Estimated by a model fitted to DFT

1. zinc-blende ZnSe, Na_i interstitial beside Ta on the Zn site: surrogate HSE06 (remark: shallow levels aren't counted) +2/+1 level relative to the VBM 1.78 eV